Learned estimates of DFT results for possibly hypothetical materials (not simulated directly):

ML-r2SCAN+rVV10 predicts that the Cu<sub>2</sub>CdSrS<sub>4</sub>(102) surface (I-42m) has a surface formation energy of 0.61 J/m².
ML-r2SCAN meta-GGA gives the ZnAlSbTe(11-20) surface (R3m) a surface formation energy of 0.50 J/m².
ML-r2SCAN meta-GGA predicts that the Er<sub>3</sub>NiIn<sub>3</sub>Si<sub>2</sub>(10-11) surface (P-62m) has a surface formation energy of 1.16 J/m².
ML-r2SCAN meta-GGA gives the Mg<sub>3</sub>IrTe(0001) surface (R3) a surface formation energy of 0.53 J/m².
ML-r2SCAN meta-GGA predicts that the OAs<sub>3</sub>Si<sub>2</sub>(100) surface (P-4m2) has a surface formation energy of 0.42 J/m².
ML-r2SCAN meta-GGA gives the Ti<sub>2</sub>Rh<sub>2</sub>GaC<sub>3</sub>(10-12) surface (P6<sub>3</sub>/mmc) a surface formation energy of 1.88 J/m².
ML-r2SCAN meta-GGA gives the (112) surface of Y2C3Se (P-421c) a surface formation energy of 0.80 J/m².
ML-r2SCAN meta-GGA predicts that the Ge<sub>3</sub>TaO<sub>6</sub>(100) surface (Cmm2) has a surface formation energy of 0.18 J/m².